Estimates, from a fitted model

Columns: ML-estimated energy gap [eV]; ML-estimated Debye temperature Θ_D [K]
Co2Se2.91Te0.09 = 0.30 311
CaNb0.3Ta0.7O2N = 2.25 491
tetragonal LiGa0.94Co0.06Se2 [I-42d] = 2.83 260
B2H5C9SClO = 2.60 265
Ba2CdSb2 = 0.75 181
Rb3Er2Cr3Ir2O13 = 0.88 344
CuRuO4 = 0.32 421
Cs2LaAgCl6 = 5.08 158